Estimates, from a fitted model

GaP₀.₉₅Bi₀.₀₅ is associated with an ML-estimated direct band-gap energy of 1.80 eV.